Source of all values: a machine-learned model estimating the named method's output, not calculations or measurements. Some random noise has been added.

Going by estimated hybrid DFT (HSE06), the binding energy (energy released when two neutral defects form a neutral pair) for single-layer WS$_2$ containing scandium occupying one W site and an adsorbed copper atom as nearest neighbours should be about 2.21 eV.
Within the estimated hybrid DFT (HSE06) approximation, the binding energy (positive if they attract) (between neutral defects) for a Nb_i-As_Ti pair in anatase titanium dioxide takes the value about 0.9 eV.
[estimated hybrid DFT (HSE06)] The binding energy (positive if they attract) (between neutral defects) for Be on Ga's site next to Se on As's site in CuAu-I ordered InGaAs2 (P-4m2, an ordered alloy) is 1.3 eV.
Turning to zirconium at an interstitial site at the interface of Si (001) with an overlayer of AuSn (remark: an idealized interface), the estimated DFT (r2SCAN) segregation energy (energy change on moving the dopant from inside the semiconductor to its most stable interface site) amounts to -2.4 eV.
If you need the complex binding energy for neutral defects (positive = bound) for C at the In position paired with an interstitial W atom in zinc blende indium monophosphide (No. 216), estimated hybrid DFT (HSE06) gives about 4.20 eV.
The capture energy (drop in energy on adding one neutral interstitial to the neutral cluster) that estimated hybrid DFT (HSE06) assigns to a vacant site bordered by two C in substitutional positions in diamond-cubic germanium (Fd3̄m) after capturing an interstitial fluorine atom is 1.96 eV.
The binding energy (neutral pair from neutral constituents, positive means attraction) that estimated hybrid DFT (HSE06) assigns to a nearest-neighbor W_i–O_i pair in diamond-cubic Ge (Fd-3m, no. 227) is about 0.3 eV.
The estimated r2SCAN+rVV10 data give the work of adhesion (energy per area to part the interface into relaxed surfaces, leaving the impurity where the energy is lower) for the Al$_3$Sc (111)/Al-terminated V$_2$AlC (0001) (211 MAX type) interface after the addition of 3.2 atoms/nm² of boron (remark: this method has passed no lab check, and failed one on pairs that react) as 2.39 J m⁻².
The estimated hybrid DFT (HSE06) pair binding energy for neutral defects (energy released on pairing) for a Nb substitutional on Ge next to a S interstitial in zinc-blende SiGe (ordered alloy structure) is 2.4 eV.
The estimated hybrid DFT (HSE06) result for the association energy (neutral pair from neutral constituents, energy cost of separating the pair) of a vanadium interstitial defect next to Pd on the Si site in zinc-blende Si$_{0.5}$Ge$_{0.5}$ (#216, modeled as an ordered alloy) is 2.2 eV.
The E_bind (neutral defects, energy released on pairing) for C on Si's site next to interstitial Au in HfSiO4 (I41/amd), according to estimated hybrid DFT (HSE06), is 1.7 eV.
Here the binding energy Eb (isolated defects minus complex) for neutral pair from neutral constituents for As on C's site next to N on C's site in 3C-SiC (F-43m) is given by estimated hybrid DFT (HSE06) as 0.95 eV.
In this work, the separation energy per unit area (after relaxation, impurity kept on the side that minimizes the energy) for the Fe (110)/HfC (001) (rock salt type) junction incorporating chlorine at a coverage of 1/3 ML (remark: not checked against measurements) at the estimated DFT (r2SCAN) level is 0.2 J m⁻².
The predicted segregation energy (best interface site versus semiconductor bulk, negative values favour pile-up) for a single chromium interstitial at the junction of Ca$_5$Ge$_3$ and Si (110) (remark: an idealized interface), using estimated DFT (r2SCAN), is -1.5 eV.
Property: bulk-to-interface transfer energy (dopant energy at the best interface site minus that in the semiconductor); system: an interface between Cu$_3$Se$_2$ (relaxed from COD 9009856) and Si (001) containing substitutional germanium on the Si site (remark: an idealized interface); estimated DFT (r2SCAN) value: 0.1 eV.
With exchange and correlation described by estimated hybrid DFT (HSE06), the binding energy (positive if they attract) (between neutral defects) for the Mn-Au pair (Mn(Ge)–Au(i)) in zinc-blende SiGe (modeled as an ordered alloy) is 1.74 eV.
Using estimated hybrid DFT (HSE06), we find that the binding energy of the complex (neutral pair from neutral constituents, positive = bound) for the Al_i–Pt_i complex in zinc-blende ZnS (F-43m) is 2.0 eV.
